Surrogate-model predictions for known or invented materials.

We ran ML-r2SCAN+rVV10 on the CaGeN2 (001) [I-42d]/BaSrTi2O6 (100) [I4mm] [perovskite (110)] interface (remark: this method failed a lab check) and found that its work of separation is 2.11 J/m². We ran ML-r2SCAN+rVV10 on the Li (111) [Im-3m]/GaSb (110) [F-43m] interface (remark: this method failed a lab check) and found that its work of separation is 1.54 J/m². We ran ML-r2SCAN+rVV10 on the ScS (100) [Fm-3m]/Ca4P2O (101) [I4/mmm] interface (remark: this method failed a lab check) and found that its work of separation is 0.76 J/m². When the LiZn (111) [Fd-3m]/La2Si2O7 (011) [P21/c] interface is calculated with ML-r2SCAN+rVV10 (remark: this method failed a lab check), the work of separation is 1.16 J/m². When the ZrO2 (001) [P42/nmc]/Cu2ZnSnS4 (100) [I-4] interface is calculated with ML-r2SCAN+rVV10 (remark: this method failed a lab check), the work of separation is 0.62 J/m². When P63/mmc WSe2(0001) on P63/mmc Ru(0001) is calculated with ML-r2SCAN+rVV10 (remark: this method failed a lab check), the work of separation is 1.40 J/m². When Fm-3m SnF3(100) on R-3m PtCoO2(0001) is calculated with ML-r2SCAN+rVV10 (remark: this method failed a lab check), the work of separation is 2.06 J/m². When P4/nmm NdOCl(001) on Fm-3m BaF2(110) is calculated with ML-r2SCAN+rVV10 (remark: this method failed a lab check), the work of separation is 0.28 J/m².